Estimated by a model fitted to DFT

With ML-HSE06, we obtain for Ge on Sn's site next to interstitial Sn in rutile SnO2 (remark: shallow levels aren't counted) a transition level below conduction band (+4/+2) of 1.01 eV.